ML estimates.

With ML-HSEsol, we obtain for MgCa2Te3 (Cc) a static dielectric constant of 7.8.

With ML-r2SCAN, we obtain for orthorhombic Pd8AuSi2 (No. 71) a shear modulus of 48.2 GPa.

Calculations on trigonal Rb3AgCr2O8 (No. 164) with ML-r2SCAN yield an electron effective mass of 8.4 electron masses.

Calculations on orthorhombic BaY3P4S12 (No. 62) with ML-r2SCAN+rVV10 yield an electron effective mass of 2.8 electron masses.

With ML-r2SCAN, quasi-harmonic to first order, we obtain for UTaF2 (R-3m) a mean linear thermal expansion at 300 K by r2SCAN of 11.1 10⁻⁶/K.

With ML-r2SCAN with HSE06 band edges, we obtain for Al(Ti) in orthorhombic TiGeO4 (No. 65) (in the growth that favours it most) (remark: further charges may be stable) a formation energy with Fermi level in mid gap of 0.43 eV.

With ML-r2SCAN, we obtain for tetragonal TiAl3Ni14W (No. 99) a formation energy of -0.36 eV per atom.

With ML-r2SCAN+rVV10 with HSE06 band edges, we obtain for cubic MgAl2O4(110) on cubic FeSi(110) a valence offset (film less substrate) of -3.55 eV.

Calculations on H(i) in rhombohedral YScZn2P2O2 (No. 160) with an ML model of the study of a defect (r2SCAN, against HSE06's band edges) (remark: further charges may be stable) yield a defect's formation energy in mid-gap, under the growth that favours it of 0.87 eV.

With ML-HSE06 with spin–orbit coupling, we obtain for Ge0.875Sn0.125/In0.125Al0.875P, strained to Ge (110) (remark: this method failed a lab check) a hole barrier from the first layer into the second of 1.76 eV.

With ML-r2SCAN+rVV10, we obtain for the orthorhombic perovskite-type LaGaO3(120)–NiAl(110) interface (remark: this method failed a lab check) a work of separation of 1.34 J/m².

With ML-r2SCAN+rVV10 with HSE06 band edges, we obtain for 1L-BiOI supported on Cu3Au(111) (remark: this method failed a lab check) an electron barrier of -0.45 eV.

With ML-r2SCAN, quasi-harmonic to first order, we obtain for tetragonal Hf3Rh4Al (No. 123) a mean linear thermal expansion at 300 K by r2SCAN of 9.1 10⁻⁶/K.

Calculations on pyrite-type RuTe2(110) on PbFCl-type LaSF(001) with ML-r2SCAN+rVV10 with HSE06 band edges yield a valence offset (film less substrate) of 1.36 eV.

With ML-HSE06 with spin–orbit coupling, we obtain for In0.1875Ga0.8125Sb/Zn0.75Mg0.25Te, strained to InP0.6875Sb0.3125 (001) (remark: this method failed a lab check) a hole barrier from the first layer into the second of 0.98 eV.

With ML-r2SCAN, we obtain for monoclinic NaLaSi2O6 (No. 15) (remark: without LO-TO splitting) a highest zone-center phonon of 1075 cm⁻¹.

Calculations on a Ta2Co/Ga2AsP(110) Schottky junction with ML-r2SCAN yield an interface energy of 0.80 J/m².

Calculations on triclinic CeCdAl4Nb6O24 (No. 2) with ML-HSE06 yield a predicted band gap of 3.37 eV.

With ML-r2SCAN+rVV10, we obtain for monoclinic ZnGe2P2(101) surface (No. 3) (from the bulk band edges) an ionization energy of 4.86 eV.

Calculations on a TiIr3/ZnSe(001) Schottky junction with ML-r2SCAN with HSE06 band edges (remark: this method failed a lab check) yield an electron barrier of 1.34 eV.

With ML-HSE06, we obtain for S(N) in rhombohedral BaCN2 (No. 166) (remark: further charges may be stable) a transition level above valence band (0/-1) of 2.70 eV.

Calculations on orthorhombic CsPO2F2(001) surface (No. 62) with ML-PBEsol yield a surface energy of 0.07 J/m².

Calculations on SrZn3(CS3)4 (R32) with ML-r2SCAN yield an electron effective mass of 2.07 electron masses.

With an ML model of a dielectric-dependent hybrid with spin–orbit coupling, we obtain for NaNb0.25Sb0.75O3/SrHfO3, strained to SrTiO3 (001) (remark: this method failed a lab check) an electron barrier from the first layer into the second of 2.49 eV.